# Learned estimates of DFT results for real and hypothetical materials (not simulated directly)

Calculations on CdSnCr2O6 in R3 with ML-r2SCAN+U yield a predicted least direct gap slope with log volume of -2.9 eV.

Calculations on ZrNCl in R-3m with ML-r2SCAN+rVV10 yield a predicted least direct gap slope with log volume of -0.2 eV.

With ML-r2SCAN+U, we obtain for V3N5 in P2/c a predicted least direct gap slope with log volume of 0.5 eV.

Calculations on CaLa2GeN4 in Cmcm with ML-DFT (r2SCAN) yield a predicted least direct gap slope with log volume of 0.9 eV.

Calculations on SnF2 (tin difluoride) in P4_2/m with ML-DFT (r2SCAN) yield a predicted least direct gap slope with log volume of 2.2 eV.

Calculations on Ca5Ge2As6 in Pbam with ML-DFT (r2SCAN) yield a predicted least direct gap slope with log volume of -0.9 eV.

With ML-DFT (r2SCAN), we obtain for CsAsO3 in Pnma a predicted least direct gap slope with log volume of -1.6 eV.

Calculations on As2PN3F6 in P1 with ML-r2SCAN+rVV10 yield a predicted least direct gap slope with log volume of 0.4 eV.